Formula	Symmetry	Case	Method	Remark	Result
HfS<sub>2</sub>	R-3m, No. 166	Cl<sub>S</sub> defect	ML-HSE06	further charges may be stable	(+1/0) level relative to the valence band maximum 1.79 eV
SrGe3Si4	R-3m	-	ML-r²SCAN	-	predicted band gap E<sub>g</sub> 0.00 eV
amorphous Sr48Si40Al12 oxide	-	-	ML-r²SCAN	a learned potential made the glass	predicted gap with tail states 4.19 eV
a-Sr<sub>0.44</sub>Si<sub>0.4</sub>Ta<sub>0.16</sub>O<sub>1.133</sub>N<sub>0.338</sub>	-	-	ML-r²SCAN	a learned potential made the glass	predicted gap with tail states 3.15 eV
Ti	P6<sub>3</sub>/mmc, No. 194	dilute Ag dopant	ML-r²SCAN	-	solution enthalpy referenced to the pure solute element 0.43 eV
Sc<sub>5</sub>Hf<sub>2</sub>CaO<sub>9</sub>	I4mm, No. 107	-	ML-r²SCAN	-	compression modulus 178 GPa
P4/nmm Ba<sub>2</sub>OTe (001)/Pcca BiGaO<sub>3</sub> (001), coincidence cell 3	-	-	ML-r2SCAN+rVV10 with HSE06 band edges	-	E<sub>v</sub>(film) - E<sub>v</sub>(substrate) 1.66 eV
ScSiO<sub>3</sub>F	Pnna, No. 52	-	ML-r²SCAN	-	static relative permittivity 9.0
Ga<sub>6</sub>Au<sub>2</sub>Pd	Immm, No. 71	-	ML-r²SCAN	-	shear modulus of elasticity 19.8 GPa
(001) SeWO<sub>4</sub> surface	P2/c, No. 13	-	ML-r²SCAN	-	ionisation energy 6.70 eV
amorphous Si86La14 oxynitride with 5% N	-	-	ML-r²SCAN	a learned potential made the glass	predicted gap with tail states 3.96 eV
SrZn7FeCu5Ni2	P-3m1	-	ML-r²SCAN	-	compression modulus 100 GPa
Y<sub>2</sub>Gd<sub>2</sub>C<sub>3</sub>	C2/m, No. 12	-	ML-r²SCAN	-	shear modulus of elasticity 46.4 GPa
In<sub>2</sub>Ni<sub>3</sub>Sr	P6/mmm, No. 191	-	ML-r²SCAN	-	electron-phonon resistivity at 300 K 14.6 uOhm cm
HfNiLi<sub>2</sub>O<sub>4</sub>	P2/m, No. 10	-	ML-r²SCAN	-	compression modulus 121 GPa
I4/mmm Pa (101)/I4/mcm KN<sub>3</sub> (100) stack	-	-	ML-r2SCAN+rVV10 with HSE06 band edges	this method failed a lab check	n-type Schottky barrier height 1.54 eV
MoCa<sub>3</sub>O<sub>5</sub>	P1, No. 1	-	ML-HSE06	-	high-frequency dielectric constant 4.15
SnNiZr	F-43m, No. 216	-	ML-r²SCAN	-	isotropic average of the lattice thermal conductivity tensor at 300 K without isotopic disorder (phonon Boltzmann equation, r2SCAN meta-GGA) 19.3 W/(m K)
SnSe<sub>2</sub> monolayer on a Hf (0001) electrode	-	-	ML-r2SCAN+rVV10	-	W<sub>ad</sub> (unrelaxed) 6.79 J m-2
P-62m Pt2Ge(10-10) on Pm-3m RuAl(100)	-	-	ML-r2SCAN+rVV10	this method failed a lab check	work of interfacial separation 4.86 J m-2
Cu (001) on a TiSi<sub>2</sub> (010) (C54 structure) substrate	-	-	ML-r2SCAN+rVV10	this method failed a lab check	work of separation (WoS) 3.13 J m-2
amorphous Ge<sub>0.7</sub>Al<sub>0.3</sub>O<sub>1.85</sub>/GaSb insulator-semiconductor interface	-	-	ML-r2SCAN with hybrid band edges	a learned potential made the glass; this method failed a lab check	electron tunneling barrier 1.31 eV
CuSCN	P63mc	Ge on N's site	ML-r2SCAN with HSE06 band edges	further charges may be stable	(+1/0) level relative to the valence band maximum 0.44 eV
Fm-3m LaS (100) on Fm-3m Ag (111), coincidence cell 2	-	-	ML-r2SCAN+rVV10	this method failed a lab check	work of interfacial separation 1.36 J m-2
CoN	P42/mmc	(100) surface	ML-r²SCAN	-	surface energy γ 1.09 J m-2
amorphous Fe74N17Si5Mo4	-	-	ML-r²SCAN	a learned potential made the glass	energy of formation from the elements 0.03 eV/atom
(100) NiIr surface	P4/mmm, No. 123	-	ML-r²SCAN	-	E<sub>vac</sub> − E<sub>F</sub> 4.91 eV
Li<sub>5</sub>RbO<sub>3</sub>	P4/nmm, No. 129	-	ML-evGW0	-	predicted band gap E<sub>g</sub> 7.08 eV
(201) Ga<sub>2</sub>MgO<sub>4</sub> surface	Cm, No. 8	from the bulk band edges	ML-HSE06	-	ionisation energy 7.81 eV
HfS<sub>2</sub> monolayer on a HfN (100) electrode	-	-	ML-r2SCAN+rVV10 with HSE06 band edges	this method failed a lab check	n-type Schottky barrier height 0.22 eV
zircon-type ZrSiO<sub>4</sub>	-	Sc<sub>Zr</sub> defect	ML-r2SCAN with HSE06 band edges	further charges may be stable	(0/−1) level relative to the valence band maximum 0.82 eV
RhYO<sub>3</sub>	Pnma, No. 62	Rh<sub>i</sub> defect, in the growth regime where the defect forms most readily	ML-r2SCAN with HSE06 band edges	further charges may be stable	formation energy with the Fermi level at midgap 6.01 eV